Surrogate-model predictions

estimated HSE06 predicts that an extra, interstitial Ni atom beside O substituting for Si in SiGe, ordered as zinc blende (the real alloy is random) has a complex binding energy for total charge +2 of 0.44 eV. estimated HSE06 gives interstitial F next to interstitial N in α-Al2O3 (remark: shallow levels aren't counted) a transition level above valence band (+2/+1) of 1.3 eV. ML-predicted HSE06 gives interstitial O immediately neighbouring one Be atom in place of a host Si atom in α-quartz SiO2 (remark: shallow levels aren't counted) a transition level below conduction band (+2/+1) of 7.56 eV. estimated HSE06 predicts that O at an interstitial site and a single Be atom replacing Si side by side in β-Si3N4 (remark: shallow levels aren't counted) has a location of ε(-1/-2) above the valence band edge of 1.97 eV. ML-HSE06 predicts that a complex of sulfur in place of one nitrogen atom and an extra, interstitial carbon atom in wurtzite GaN (remark: shallow levels aren't counted) has a ε(+3/+2) measured down from the conduction band edge of 2.53 eV. estimated HSE06 gives the Si monovacancy immediately neighbouring Cl at a site normally held by Si in 4H-SiC an energy gain upon Cl_Si(+1) + v_Si(-1) → Cl_Si–v_Si(0) of 2.43 eV. estimated HSE06 gives the Sn_Ga substitutional defect and the Te-on-O substitution on neighbouring sites in β-Ga2O3 a pair binding energy for a Fermi level at the host's own trapped hole's level of -1.63 eV. surrogate r2SCAN gives Si in interstitial configuration with charge +2 in zinc-blende BAs an activation energy for migration of 1.49 eV. ML-predicted hybrid DFT (HSE06) predicts that a complex of vanadium in an interstitial position and a S substitutional in c-Si has a pair binding energy for neutral defects (positive = bound) of 1.65 eV. ML-predicted HSE06 gives a single Y atom replacing B immediately neighbouring Br occupying one N site in bulk hexagonal BN (remark: shallow levels aren't counted) a transition level below conduction band (+2/+1) of 2.96 eV. ML-predicted HSE06 predicts that the Fe_Zr-P_Si complex in ZrSiO4 (I41/amd) (remark: shallow levels aren't counted) has an energy of the 0/-1 transition above the valence band top of 3.95 eV. estimated HSE06 gives the As_O-Re_Ti complex in anatase TiO2 (remark: shallow levels aren't counted) a transition level above valence band (+6/+4) of 1.96 eV.